Estimated by a model fitted to DFT

{"compound": "4H-SiC", "space_group": "P63mc", "system": "pair made of a fluorine substitutional on carbon and a platinum substitutional on silicon", "method": "ML-predicted HSE06", "binding energy of the complex (positive if bound) for F_C⁰ + Pt_Si⁻² -> (F_C-Pt_Si)⁻² [eV]": 3.16}
{"compound": "zinc-blende GaSb", "space_group": "F-43m", "system": "Mg on Ga's site next to interstitial Cr", "method": "ML-estimated HSE06", "binding energy of the complex (positive if bound) for Mg_Ga⁻¹ + Cr_i⁰ -> (Mg_Ga-Cr_i)⁻¹ [eV]": 0.2}
{"compound": "rutile TiO2", "space_group": "P42/mnm", "system": "interstitial Co next to interstitial Co", "method": "ML-HSE06", "binding energy of the complex (positive if bound) for Co_i⁰ + Co_i⁰ -> (Co_i-Co_i)⁰ [eV]": 0.31}
{"compound": "HfZrO4", "space_group": "Pc", "system": "Zn on Hf's site next to Zn on Hf's site, an ordered alloy", "method": "ML-estimated HSE06", "binding energy of the complex (positive if bound) for Fermi level at the host's own trapped hole's level [eV]": 0.84}
{"compound": "InGaZnO4", "space_group": "P2/m", "system": "Si on Zn's site next to Ti on Zn's site, an ordered alloy", "method": "surrogate HSE06", "binding energy of the complex (positive if bound) for Si_Zn⁺² + Ti_Zn⁺² -> (Si_Zn-Ti_Zn)⁺⁴ [eV]": -1.02}
{"compound": "GaN", "system": "pair made of a manganese substitutional on gallium and a zinc substitutional on gallium", "method": "estimated HSE06", "binding energy of the complex (positive if bound) for Mn_Ga⁰ + Zn_Ga⁻¹ -> (Mn_Ga-Zn_Ga)⁻¹ [eV]": 0.2}
{"compound": "InP", "system": "pair made of a tantalum substitutional on indium and interstitial chlorine", "method": "surrogate HSE06", "binding energy of the complex (positive if bound) for Fermi level in the middle of the gap [eV]": 0.6}
{"compound": "Ge", "system": "pair made of interstitial hydrogen and interstitial sodium", "method": "surrogate HSE06", "binding energy of the complex (positive if bound) for H_i⁻¹ + Na_i⁺¹ -> (H_i-Na_i)⁰ [eV]": 0.84}
{"compound": "monoclinic ZrO2", "system": "pair made of a rhenium substitutional on zirconium and a silicon substitutional on zirconium", "method": "ML-predicted HSE06", "binding energy of the complex (positive if bound) for Re_Zr⁺¹ + Si_Zr⁰ -> (Re_Zr-Si_Zr)⁺¹ [eV]": 0.27}
{"compound": "ceria (CeO2)", "space_group": "Fm-3m", "system": "pair made of a tin substitutional on cerium and interstitial chromium", "method": "ML-HSE06", "binding energy of the complex (positive if bound) for neutral defects [eV]": 0.89}
{"compound": "zinc-blende Si0.5Ge0.5", "system": "pair made of a phosphorus substitutional on germanium and interstitial vanadium, ordered alloy structure", "method": "estimated HSE06", "binding energy of the complex (positive if bound) for Fermi level in the middle of the gap [eV]": -0.07}
{"compound": "GaP", "system": "pair made of an indium substitutional on gallium and a magnesium substitutional on gallium", "method": "ML-HSE06", "binding energy of the complex (positive if bound) for In_Ga⁰ + Mg_Ga⁻¹ -> (In_Ga-Mg_Ga)⁻¹ [eV]": 0}